Source of all values: a machine-learned model estimating the named method's output, not calculations or measurements. Some random noise has been added.

Applied to a vacant site bordered by two In and two Al in substitutional positions in diamond cubic Si (Fd-3m), estimated HSE gives the cluster binding energy (isolated neutral vacancy and dopants minus the neutral cluster) as 5.73 eV.
Estimated HSE binding energy (positive if they attract) (between neutral defects) for the complex formed by beryllium substituting for copper and interstitial hydrogen in cuprite Cu2O: about 1.66 eV.
For reference, the estimated HSE Eb (neutral defects, energy cost of separating the pair) for a bismuth dopant on an oxygen site complexed with a cadmium dopant on a tin site in α-stannous oxide (#129) is about 0.9 eV.
The value we adopt for the estimated HSE binding energy of the complex for neutral pair from neutral constituents (energy cost of separating the pair) of a vacancy–H defect pair (V_{Ga}–H_{Sb}) in GaSb is 1.4 eV.
Property: segregation energy per atom (most stable interface position minus a position inside the semiconductor); system: substitutional N on the Ge site at the buried interface of Ni₃Ge-covered Ge(001) (remark: an idealized interface); estimated r²SCAN value: -2.16 eV.
Property: binding energy (positive if they attract) (between neutral defects); system: the Hf–Ti complex (Hf_B–Ti_B) in h-BN (P63/mmc, #194); estimated HSE value: 1.4 eV.
The table lists the estimated HSE binding energy (neutral pair from neutral constituents, positive means attraction) for the (S_Si + Cu_Si) complex in zinc-blende Si₀.₅Ge₀.₅ (F4̄3m, ordered alloy structure) as 1.7 eV.
